Compound; Theory; Remark; Density ρ [g/cm^3]
a-SnGaInZnOx (Sn:Ga:In:Zn = 84:7:5:4); ML-r2SCAN+rVV10; a learned potential made the glass; 6.51
a-Te0.49Bi0.27Ta0.16Nb0.08Ox; ML-r2SCAN+rVV10; a learned potential made the glass; 6.63
a-Si-Ba-Al-O-N (cation ratio Si:Ba:Al = 54:39:7, N/(N+O) = 0.16); ML-r2SCAN+rVV10; a learned potential made the glass; 4.00
Fe–Zr–B metallic glass (59 at.% Fe, 28 at.% Zr and 13 at.% B); ML-r²SCAN; a learned potential made the glass; 7.08
a-HfScYOx (Hf:Sc:Y = 82:15:3); ML-r2SCAN+rVV10; a learned potential made the glass; 8.68
a-Hf-Al-Si-O-N (cation ratio Hf:Al:Si = 60:34:6, N/(N+O) = 0.3); ML-r2SCAN+rVV10; a learned potential made the glass; 7.63
amorphous Co82B13Sc5; ML-r²SCAN; a learned potential made the glass; 8.09
a-Zr–Se–S (6 at.% Zr, 21 at.% Se and 73 at.% S); ML-r2SCAN+rVV10; a learned potential made the glass; 2.68